README: all listed values are machine-learned estimates of what the stated method would give and should not be cited as calculations or measurements. Some random noise has been added.

Applied to an interface holding S at an areal density of 12.4 nm^-2 between Sn(100) and TiSi(210) (remark: this method has passed no lab check, and failed one on pairs that react), ML-estimated r2SCAN+rVV10 gives the relaxed work of adhesion as 0.9 J m-2.
Within the ML-estimated r2SCAN+rVV10 approximation, the relaxed work of separation for the Ru(0001)/LiTaO₃(10-10) interface after the addition of H at 3.6 atoms per nm² (remark: this method failed a lab check: a work of adhesion's change between two substrates) takes the value about 1.1 J m-2.
The short answer is that the ML-estimated r2SCAN+rVV10 impurity-modified work of separation for Ag(111) on α-cristobalite-type SiO₂(111) with B at an areal density of 2.9 nm^-2 where the two meet (remark: this method failed a lab check: a work of adhesion's change between two substrates) is 0.9 J m-2.
Using ML-estimated r²SCAN, we find that the relaxed separation work for Ta(110) on MoN(10-10) with S at 9.3 atoms per nm² between them (remark: not checked against measurements) is 0.5 J m-2.
The interfacial work of separation that ML-estimated r2SCAN+rVV10 assigns to an interface holding 11.7 atoms of Cl per square nanometre between W(110) and Sc₂O₃(110) (remark: this method failed a lab check: a work of adhesion's change between two substrates) is 0.72 J m-2.
The ML-estimated r²SCAN prediction for the relaxed adhesion energy (work per area to split the interface, minimized over which surface keeps the impurity) of the Au(001)/CoSi(110) boundary decorated with 0.40 ML of O (remark: not checked against measurements) is 0.82 J m-2.
At the ML-estimated r2SCAN+rVV10 level, the work of separation (relaxed, with the impurity staying on whichever surface gives the lower energy) for the interface between Ag(111) and baddeleyite-type HfO₂(001) containing 6.3 atoms/nm² of B (remark: this method failed a lab check: a work of adhesion's change between two substrates) is about 0.81 J m-2.
For the Sb(0001)/TaN-terminated ε-TaN-type TaN(11-21) stack with H impurities at 8.6e14 cm⁻² between the layers (remark: this method has passed no lab check, and failed one on pairs that react), the work of separation after relaxation expected from ML-estimated r2SCAN+rVV10 is 0.6 J m-2.
Based on ML-estimated r2SCAN+rVV10, the relaxed interfacial work of separation for a film of TiN(001) on La-terminated La₂SiO₅(010) with 1.4e15 atoms/cm² of P at the interface (remark: this method failed a lab check: a work of adhesion's change between two substrates) is estimated at 0.9 J m-2.
Entry for the interface between AgMg(110) and TiSi-terminated Ti₅Si₃(10-11) containing P at a dose of 4.9e14 cm^-2 (remark: not checked against measurements): ML-estimated r²SCAN impurity-modified work of separation = 1.3 J m-2.
With ML-estimated r²SCAN, the film-substrate work of separation (including relaxation, with the impurity remaining on the surface where it is more stable) for Ir(111) bonded to Ru-terminated RuSi(111) with N at 0.57 monolayer coverage in between (remark: not checked against measurements) is 2.1 J m-2.
The value we adopt for the ML-estimated r2SCAN+rVV10 work of separation after relaxation of Pd(111) on PtCoO₂(01-12) with 9.7e14 B atoms per square centimetre trapped beneath the film (remark: this method has passed no lab check, and failed one on pairs that react) is 2.5 J m-2.
For Cu(001)/baddeleyite-type HfO₂(-111) with a sheet density of 1.1e15 Cl atoms per cm² between film and substrate (remark: this method failed a lab check: a work of adhesion's change between two substrates), we find the ML-estimated r2SCAN+rVV10 impurity-modified work of separation to be 0.74 J m-2.
Q: What is the ML-estimated r²SCAN film-substrate work of separation (including relaxation, with the impurity remaining on the surface where it is more stable) for Pb(001) bonded to LiNbO₃(11-20) with C at 12.2 atoms per nm² in between (remark: not checked against measurements)? A: 0.41 J m-2.
Density functional theory with ML-estimated r2SCAN+rVV10 puts the work of separation for a layer of Ru(0001) on a substrate of Sr-terminated SrSnO₃(010) with 2.0e14 Mn atoms per square centimetre sandwiched between them (remark: this method failed a lab check: a work of adhesion's change between two substrates) at about 2.0 J m-2.
Property: work of adhesion (energy per area to part the interface into relaxed surfaces, leaving the impurity where the energy is lower); system: Mo(110) on Sr-terminated SrHfO₃(010) with 6.0 atoms of C per square nanometre where the two meet (remark: not checked against measurements); ML-estimated r²SCAN value: 0.22 J m-2.
The ML-estimated r2SCAN+rVV10 prediction for the relaxed separation energy per unit area of CoAl(110) deposited over S at an areal density of 13.9 nm^-2 on MoB₂(01-12) (remark: this method has passed no lab check, and failed one on pairs that react) is 2.7 J m-2.
